Q: What does ML-DFT-HSE06 give for BeGaAsPo [R3m, #160]?
A: The estimated least direct gap is 0.97 eV.

Q: What does ML-r2SCAN+rVV10 give for HfP2O6F2 [P-3]?
A: The hole mass (in the ab plane) is 3.8 m_e.